Estimates from a network trained on simulations (not calculations).

Q: What does ML-r2SCAN give for crystalline Ti<sub>3</sub>TaN<sub>4</sub> on top of amorphous Al<sub>2</sub>O<sub>3</sub>, with 2 interfacial O atoms per nm² (remark: a learned potential made the glass)?
A: The unrelaxed work of separation is 2.59 J/m².

Q: What does ML-r²SCAN+rVV10 give for non-crystalline As–Te–Se (34 at.% As, 4 at.% Te and 62 at.% Se) (remark: a learned potential made the glass)?
A: The density is 4.47 g/cm³.

Task: estimate the ML-r2SCAN result for the CeRe<sub>2</sub>(0001) surface (P6<sub>3</sub>/mmc, No. 194).
Answer: work function 2.47 eV

Task: estimate the ML-r2SCAN result for a solid solution of zinc in aluminum at a temperature of 650 K.
Answer: free energy of segregation to grain boundaries -0.16 eV